Estimated by a model fitted to DFT

We ran ML-estimated HSE06 hybrid DFT on an interstitial vanadium atom adjacent to a vacancy on the O sublattice in cubic In2O3 and found that its complex binding energy for V_O²⁺ + vanadium_i³⁺ ⇌ (V_O-vanadium_i)⁵⁺ (positive if bound) is -1.62 eV.
When an interstitial N atom adjacent to an O substitutional in C (Fd-3m) is calculated with surrogate HSE06 hybrid DFT, the complex binding energy for O_C⁺ + N_i⁰ ⇌ (O_C-N_i)⁺ (positive if bound) is 4.14 eV.
We ran ML-predicted HSE06 hybrid DFT on interstitial O adjacent to a F-for-O substitution in ZnO and found that its complex binding energy for Fermi energy at the conduction band edge (positive if bound) is 0.17 eV.
We ran ML-estimated HSE06 hybrid DFT on an interstitial Mn atom adjacent to a Be-for-Si substitution in 3C-SiC (F-43m) and found that its complex binding energy for Be_Si⁻ + Mn_i²⁺ ⇌ (Be_Si-Mn_i)⁺ (positive if bound) is 3.43 eV.